Rough figures, taken from calculations and perturbed at random.

The E_c − E_F at the interface that approximate r²SCAN+rVV10 with HSE06 band edges assigns to a Pm-3m Ni3Si(111)/P6_3/mmc MoSe2(0001) Schottky contact (remark: this method failed a lab check: a barrier's change between two metals on one substrate) is 0.50 eV.
For reference, the approximate hybrid DFT (HSE06) three-dimensional migration energy for iron diffusing interstitially in zincblende boron arsenide (charge state 0, unpaired electrons: 2) is about 1.56 eV.
We consider sample 14 of Si0.5Ge0.5 contacted by amorphous Ti0.50(Si,Ge)0.50 with the Si atom at site 1 of plane 4 (adjacent to 2 Ge and 2 Si) replaced by B, for which the approximate r²SCAN (VASP, unrelaxed) segregation energy ΔE_seg vs. bulk is -0.48 eV.
The approximate DFT (r2SCAN) result for the lowest total energy found for defects 4.3 Å apart minus that of the nearest pair in the +2 charge state of F on O's site next to Ge on In's site in bixbyite In2O3 (Ia-3) is 0.28 eV.
The approximate DFT (r2SCAN) value of the solute–vacancy binding energy E_b (E_b > 0 for attraction) for diffusion of the Pd_Cu-Va_Cu complex in fcc copper is about 0.07 eV.
Q: What is the approximate hybrid DFT (HSE06) metastable E_c − ε(0/1+) for Al on Ti's site next to La on Sr's site in tetragonal SrTiO3 (I4/mcm) (remark: sensitive to the host's soft mode; the perfect host can distort, which the reference lacks)? A: 2.84 eV.
In the case of P incorporated on Ge or Si sites at the boundary between the Ge layer and the underlying Si(110) (1.59 x 10^14 cm^-2), the partitioning energy (bulk Ge minus bulk Si) from approximate DFT (r2SCAN) is 0.1 eV.
The value we adopt for the approximate hybrid DFT (HSE06) three-dimensional migration energy of Li migration by the interstitial mechanism in Si (Fd-3m, diamond-cubic, charge +1) is about 0.66 eV.
If you need the valence band step from InP to InAs0.5P0.5 for the interface of InAs1−xPx (x = 0.5) with InP on a (110) InP substrate, approximate HSE06 + SOC gives 0.49 eV.
We report the approximate DFT (r2SCAN) shift in band alignment of Al0.25Ga0.75N with respect to GaN for Cl as an interstitial at the interface of Al0.25Ga0.75N on GaN(0001) (2.85×10¹⁴ per cm²) (remark: a nearly equal site gives another shift) as about 1.12 eV.
The table lists the approximate DFT (r2SCAN) upper limit on E_mig for 3D diffusion for diffusion of the Mg_Hf-Va_Hf complex in polar orthorhombic hafnium dioxide (charge state -6) (remark: The guest and the vacancy have formal charges of one sign, so they may repel, and be kept together only by the definition) as 3.60 eV.
We report the approximate HSE06 + SOC valence band step from Al0.375Ga0.625As0.0625P0.9375 to Al0.0625Ga0.9375P for the interface of AlxGa1−xP (x = 0.0625) with Al0.375Ga0.625As0.0625P0.9375 on a (110) In0.125Ga0.875P substrate as -0.04 eV.
